A fitted model's guesses for known or invented materials (not simulated directly).

Fm-3m Ir(111) on Pnma YScO3(100)
functional: ML-r2SCAN+rVV10 with HSE06 band edges
remark: this method failed a lab check
n-SBH: 3.13 eV

Bi in the Ru matrix (T = 550 K)
functional: ML-r2SCAN
ΔG_seg (bulk → GB): -1.06 eV

Ir-Be-Zn compound Ir2Be2Zn (I4/mmm, no. 139), (103) surface
functional: ML-RPBE
RPBE adsorption energy of CO: -1.89 eV

Co3CuSi10Ni6 (C2, no. 5), (10-1) surface
functional: an ML model of the study of adsorption in HSE06+D4 (starting from r2SCAN's structures)
adsorption energy E_ads of HCOO calculated using HSE06 with the D4 dispersion correction: -2.39 eV

6H-SiC(000-1)–Ca5Au3 interface
functional: ML-r2SCAN with HSE06 band edges
remark: this method failed a lab check
n-SBH: 2.01 eV

Nb6PtAl (Pm-3), (321) surface
functional: ML-r2SCAN
work function φ: 3.90 eV

Na2Ti2Si2O9 (P-1, no. 2)
functional: ML-HSE06
high-frequency relative permittivity: 3.38

amorphous SiO2/HfO2 with an oxide layer of 75% Eu and 25% Tb
functional: ML-r2SCAN
remark: a learned potential made the glass; this method failed a lab check; the HfO2 is largely crystalline
change in threshold voltage: -0.411 V

manganese iron fluoride (MnFeF5) (Cmme, no. 67)
functional: ML-HSE06
high-frequency relative permittivity: 2.51

amorphous Ti36Se64
functional: ML-r2SCAN with HSE06's shift
remark: a learned potential made the glass; this method failed a lab check
estimated Tauc bandgap E_g: 1.84 eV

Ir2Si2O7 (C2/m, no. 12)
functional: ML-r2SCAN+rVV10
CBM effective mass: 1.25 m0

titanium molybdenum sulfide (TiMo2S4) (C2/m, no. 12)
functional: ML-r2SCAN+rVV10
bulk modulus B: 112 GPa